Every entry in this file is a machine-learned estimate of what the listed functional would return, not a calculated or measured result. Some random noise has been added.

Within the estimated DFT-r2SCAN approximation, the segregation energy for the Fe_i defect at the plane of contact between TiCr2 and Si(111) (remark: an idealized interface) takes the value about -2.4 eV.
As for a defect pair of Zr on the Ge site and an O interstitial defect (Zr$_{\mathrm{Ge}}$–O$_{\mathrm{i}}$) in zinc-blende SiGe (F$\bar{4}$3m, alloy with ordered site occupancy), the pairing energy for neutral defects (> 0 is attractive) with estimated DFT-HSE06 comes out at 2.0 eV.
Estimated DFT-r2SCAN puts the dopant segregation energy (positive if the dopant prefers the semiconductor interior to every interface site) for the a-Ga0.7La0.3O1.5/Si(001) interface with the Zn_Si substitutional defect (remark: an idealized interface; a learned potential made the glass) at 0.55 eV.
The estimated DFT-HSE06 data give the complex binding energy (neutral pair from neutral constituents, energy released on pairing) for an antimony dopant on a germanium site next to a phosphorus dopant on a silicon site in zincblende Si0.5Ge0.5 (ordered mixed crystal) as about 0.7 eV.
For the solute segregation energy (energy with the dopant at its preferred interface site less that with it in the semiconductor) of interstitial tungsten located at the Si(111)/Li boundary (remark: an idealized interface), estimated DFT-r2SCAN yields -0.45 eV.
